{"compound": "rhombohedral CoBaO2", "space_group": "#166", "method": "ML-DFT (r2SCAN)", "magnetic energy difference ΔE = E_other − E_FM (lowest-energy other order) [meV per magnetic atom]": -28}
{"compound": "orthorhombic Ga2Ba3", "space_group": "#71", "method": "ML-DFT (r2SCAN)", "elastic constant C44 [GPa]": 9}